Estimates, from a fitted model

ML-estimated enthalpy of formation [eV per atom]
Ag3Ga, -0.05
Mo3C2, -0.15
Fe7Si8Pt, -0.38
Ti2K6Ge5O17, -2.35
Pt3Sn4, -0.54
Tl4CdI3Br3, -0.80
NdIO, -2.98
W3Zn2O8, -1.95
ZnS6O13, -1.24
B6Cl4O2, -1.02
Ag2FeZrS4 (#121), -0.86
CuF, -1.20
SiAlCo4, -0.41
Au2Zr, -0.62
Si2AgAsC3, 0.26
P21/m K2Ti3O7, -3.05
Ca2GeC2, -0.29
Cd6CrSc2, -0.20
Pt2Ag (#227), 0.01
SnV2O6 (#14), -2.29
PtBr2, -0.32
Cu6Fe3Sn4Se14, -0.36
ScLaS3, -2.36
InCr3, 0.08